Surrogate-model predictions

Formula, Functional, Work of separation [J/m²]
I4₁/a SrMoO₄(112) with a Pmc2₁ InGaN₂(110) [wurtzite (10-10)] overlayer, ML-predicted r2SCAN+rVV10, 0.78
Fm-3m Co(111) on I41md TaP(103), ML-predicted r2SCAN+rVV10, 3.76
P6̄m2 WC(112̄0) with a Pm3̄n Nb₃Pt(110) overlayer, ML-predicted r2SCAN+rVV10, 5.14
I4₁/a CaMoO₄(001) with a Pm3̄m K₃OI(100) overlayer, ML-predicted r2SCAN+rVV10, 1.18
Fm-3m RbBr(100) on P212121 ZnO2H2(101), ML-predicted r2SCAN+rVV10, 0.34
I4/mcm Hf₂Si(211) with a Pmmn Cu₃Ge(001) overlayer, ML-predicted r2SCAN+rVV10, 3.3
Cmcm Zr₃AlN(010) with a Fm3̄m Cu(100) overlayer, ML-predicted r2SCAN+rVV10, 3.62
R3m Ga₃PO₇(112̄0) with a P4₂/nmc HfO₂(001) overlayer, ML-predicted r2SCAN+rVV10, 1.81